Estimated by a model fitted to DFT

[ML-estimated r2SCAN+rVV10] bct In(001)/cubic LaPt2(111) interface: interfacial work of separation = 2.26 J/m²
[ML-estimated r2SCAN+rVV10] P3121 GaAsO4(0001) on R-3c Ga2O3(0001): interfacial work of separation = 2.41 J/m²